Surrogate-model predictions

P2_1/m tantalum triselenide (10-1)/Pm-3m MgAu(111)
functional: estimated r²SCAN+rVV10
W_sep: 0.9 J m⁻²

Fm-3m copper(111)/F-43m cadmium telluride (100)
functional: estimated r²SCAN+rVV10
remark: this method failed a lab check: work of separation
W_sep: 1.09 J m⁻²

rhodium(001)/W-ended ditungsten boride (001) (CuAl2 type)
functional: estimated r²SCAN+rVV10
remark: this method has passed no lab check, and failed one on pairs that react
W_sep: 6.66 J m⁻²

Fm-3m nickel disilicide (111)/P4/nmm indium bismuthide (001)
functional: estimated r²SCAN+rVV10
W_sep: 0.7 J m⁻²

P4132 Ta3Al2C(100) on Fd-3m Bi2Ru2O7(100)
functional: estimated r²SCAN+rVV10
W_sep: 4.21 J m⁻²

P4/mmm titanium aluminide (110)/Fm-3m lithium fluoride (100)
functional: estimated r²SCAN+rVV10
remark: this method failed a lab check: work of separation
W_sep: 0.63 J m⁻²

P-31m ditantalum nitride (11-2-1)/P-3m1 lanthanum oxysulfide (0001)
functional: estimated r²SCAN+rVV10
remark: this method failed a lab check: work of separation
W_sep: 1.55 J m⁻²

I4/mmm NbGa3(112)/F-43m gallium nitride (110)
functional: estimated r²SCAN+rVV10
remark: this method failed a lab check: work of separation
W_sep: 2 J m⁻²

P63/mmc Zr3Al3C5(0001) on R-3 BaSnF6(11-20)
functional: estimated r²SCAN+rVV10
remark: this method failed a lab check: work of separation
W_sep: 3.26 J m⁻²

P-31m ditantalum nitride (11-2-1)/Pm-3m NdHg(111)
functional: estimated r²SCAN+rVV10
W_sep: 2.71 J m⁻²

R-3c LaCuO3(01-12) on Pa-3 RuS2(100)
functional: estimated r²SCAN+rVV10
remark: this method failed a lab check: work of separation
W_sep: 2.3 J m⁻²

R-3m HgIn(10-14) on Fm-3m Ar(100)
functional: estimated r²SCAN+rVV10
remark: this method failed a lab check: work of separation
W_sep: 0.15 J m⁻²